Estimates, from a fitted model

Columns: ML-estimated melting temperature T_m [K]; ML-estimated formation enthalpy [eV atom⁻¹]
Mn2.5Fe0.5O4 1697, -1.98
Sn₅Pt₃La₂ 1588, -0.89
F₅Ti 399, -3.18
Ga₁₉K₅S₃₁ 1210, -1.07
LiBr₀.₃₇I₀.₆₃ 745, -1.55
Ta₅Ge₃ 2445, -0.40
Zn3Ga4O9 1919, -2.11
Cs₂SnO₃ (cesium stannate) 1280, -1.87
Nb₆LuGe₆ 2057, -0.56
Pd₂Gd₂C 1580, -0.72
Ba₂MoO₅ 1698, -2.80
Hg2LaVS6 1133, -1.04
KRbCl₄ 518, -1.50
Zr10H4Se4O4 1855, -1.79
BiO 1064, -1.03
GdNa₃Cl₆ 875, -2.31